Machine-learning estimates, not calculations

the P6/mmm SrAg<sub>5</sub>(10-10)/P6<sub>3</sub>/mmc indium monoselenide (0001) interface was studied in ML-estimated r2SCAN+rVV10 (remark: this method failed a lab check: work of separation), where its W<sub>sep</sub> equals 0.8 J m-2.
the Pm-3m scandium trialuminide (110)/P-3m1 tantalum hemicarbide (10-10) interface was studied in ML-estimated r2SCAN+rVV10, where its W<sub>sep</sub> equals 3.9 J m-2.
Within ML-estimated r2SCAN+rVV10, the Fm-3m lithium antimonide (111)/P4<sub>2</sub>/mnm magnesium hydride (101) interface is found to have a W<sub>sep</sub> of 0.6 J m-2.
the Im-3m iron(100)/Pm-3m TiRe(100) interface was studied in ML-estimated r2SCAN+rVV10, where its W<sub>sep</sub> equals 4.5 J m-2.
the P6<sub>3</sub>/mmc lithium niobite (0001)/R-3c tellurium trioxide (01-12) interface was studied in ML-estimated r2SCAN+rVV10, where its W<sub>sep</sub> equals 2.5 J m-2.
the I-42d magnesium germanium arsenide (110)/Fm-3m strontium chloride (111) interface was studied in ML-estimated r2SCAN+rVV10, where its W<sub>sep</sub> equals 0.4 J m-2.
Within ML-estimated r2SCAN+rVV10, I4/mmm NbPd3(001) on P6/mmm LaGa2(10-12) is found to have a W<sub>sep</sub> of 2.8 J m-2.
Within ML-estimated r2SCAN+rVV10, the Fm-3m potassium chloride (110)/C2/c tantalum pentoxide (100) interface is found to have a W<sub>sep</sub> of 0.5 J m-2.
Within ML-estimated r2SCAN+rVV10, the P4/mmm MnIr(112)/Imma BaAg<sub>2</sub>(121) interface is found to have a W<sub>sep</sub> of 2.3 J m-2.
Within ML-estimated r2SCAN+rVV10, P4/mmm TiAl(001) on C2/m Al2O3(100) (remark: this method failed a lab check: work of separation) is found to have a W<sub>sep</sub> of 2.2 J m-2.
the P6<sub>3</sub>/mmc titanium silicon carbide (0001)/Fm-3m vanadium dihydride (111) interface was studied in ML-estimated r2SCAN+rVV10, where its W<sub>sep</sub> equals 4.5 J m-2.
the Pm-3m TmTl(110)/P6<sub>3</sub>/mmc magnesium(0001) interface was studied in ML-estimated r2SCAN+rVV10, where its W<sub>sep</sub> equals 1.5 J m-2.
Within ML-estimated r2SCAN+rVV10, Hf(0001) on Al-ended Ti2AlN(0001) (211 MAX structure) (remark: this method has passed no lab check, and failed one on pairs that react) is found to have a W<sub>sep</sub> of 3.6 J m-2.
the I4<sub>1</sub>/amd tungsten monoboride (001)/Fm-3m copper(111) interface was studied in ML-estimated r2SCAN+rVV10, where its W<sub>sep</sub> equals 4 J m-2.
N-terminated Ti<sub>3</sub>AlN(111) with a silver(001) overlayer was studied in ML-estimated r2SCAN+rVV10 (remark: this method has passed no lab check, and failed one on pairs that react), where its W<sub>sep</sub> equals 1.9 J m-2.
the P6/mmm yttrium disilicide (10-10)/Pnma SRO(010) interface was studied in ML-estimated r2SCAN+rVV10, where its W<sub>sep</sub> equals 3 J m-2.